ML-HSE06 predicts that Ce<sub>2</sub>AgS<sub>4</sub> (space group C2/m) has a predicted energy gap of 0.04 eV.

ML-HSE06 predicts that Mg5Ni4O9 (space group Cmc21) has a predicted energy gap of 4.73 eV.